Machine-learning estimates, not calculations

crystal, theory, remark, W_sep [J/m^2]
Fe(110) on Si2N2O(010) (sinoite structure), ML-predicted r2SCAN+rVV10, this method failed its lab check, 2.69
Fd-3m YRh2(111) on P42/mnm GeO2(101), ML-predicted r2SCAN+rVV10, this method failed a lab check: work of separation, 3.22
film of orthorhombic CoB (110) on cubic LaSe (100), ML-predicted r2SCAN+rVV10, -, 2.41
film of cubic FeNi3 (110) on cubic V3Ge (110), ML-predicted r2SCAN+rVV10, -, 5.33
film of hexagonal CdS (10-10) on cubic AlAs (111)A, ML-predicted r2SCAN+rVV10, -, 1.16
film of tetragonal BiOI (001) on cubic Rb3AuO (100), ML-predicted r2SCAN+rVV10, -, 0.34
P6/mmm TiB2(0001) on Immm Ti3B4(001), ML-predicted r2SCAN+rVV10, -, 4.65
film of orthorhombic ZrPtGe (001) on cubic CaS (100), ML-predicted r2SCAN+rVV10, this method failed a lab check: work of separation, 1.1
film of cubic VH2 (111) on cubic Fe4N (111), ML-predicted r2SCAN+rVV10, -, 3.87
film of AlB2-type ThNi2 (10-10) on cubic Ba3SnO (111), ML-predicted r2SCAN+rVV10, -, 2.25
film of cubic LaRh2 (100) on tetragonal MgAs4 (100), ML-predicted r2SCAN+rVV10, this method failed a lab check: work of separation, 2.56
film of cubic ScSe (100) on hexagonal MoP (0001), ML-predicted r2SCAN+rVV10, -, 2.59
film of tetragonal BaSe3 (100) on cubic CdSe (111)A, ML-predicted r2SCAN+rVV10, -, 0.85
film of orthorhombic LaRh (010) on cubic CuBr (100), ML-predicted r2SCAN+rVV10, this method failed a lab check: work of separation, 1.7
film of 3C-Ag (111) on tetragonal Ga2AsP (001) [zincblende (100)], ML-predicted r2SCAN+rVV10, this method failed a lab check: work of separation, 1.23
film of cementite-type Cr3C (001) on orthorhombic ScAlN2 (110) [wurtzite (10-10)], ML-predicted r2SCAN+rVV10, this method failed a lab check: work of separation, 3.72
Pm-3m BaSnO3(100) on R-3m RbLuSe2(0001), ML-predicted r2SCAN+rVV10, -, 0.77
film of cubic Nb3Ge (100) on body-centered cubic Li (110), ML-predicted r2SCAN+rVV10, -, 2.05
film of NaCl-type TbAs (100) on cubic CaSe (100), ML-predicted r2SCAN+rVV10, this method failed a lab check: work of separation, 1.16
film of cubic Laves phase YRh2 (110) on cubic CoSi2 (110), ML-predicted r2SCAN+rVV10, -, 4.24
film of orthorhombic SnS (100) on cubic ZnSe (110), ML-predicted r2SCAN+rVV10, -, 0.29
Ru (0001)/B-terminated Ta2B (001) (CuAl2 type) stack, ML-predicted r2SCAN+rVV10, "this method has passed no lab check, and failed one on pairs that react", 5.47
Pm-3m HoTl(110) on Pm-3m NbRh3(100), ML-predicted r2SCAN+rVV10, -, 3.92
film of NaCl-type LiI (100) on cubic CsH (100), ML-predicted r2SCAN+rVV10, -, 0.33
P4/mmm BaNb4O6(100) on I-4 Cu2ZnGeTe4(001), ML-predicted r2SCAN+rVV10, this method failed a lab check: work of separation, 1.88
film of tetragonal Rb2HgO2 (001) on rhombohedral Ca2AsI (10-14), ML-predicted r2SCAN+rVV10, -, 0.21
Ca (111)/MgF2 (101) (rutile type) stack, ML-predicted r2SCAN+rVV10, this method failed a lab check: a work of adhesion's change between two substrates, 0.66
film of cubic RuAl (111) on CsCl-type HoMg (100), ML-predicted r2SCAN+rVV10, -, 4.1
film of hexagonal Ti (10-11) on tetragonal Y2BiO2 (103), ML-predicted r2SCAN+rVV10, -, 2.51
film of cubic YSe (100) on tetragonal GeO2 (100), ML-predicted r2SCAN+rVV10, this method failed a lab check: work of separation, 2.31
Ru (0001)/Li2O (111) (antifluorite type) stack, ML-predicted r2SCAN+rVV10, this method failed a lab check: a work of adhesion's change between two substrates, 0.76
film of full-Heusler Co2FeAl (111) on cubic ZnSe (111)B, ML-predicted r2SCAN+rVV10, this method failed a lab check: work of separation, 1.98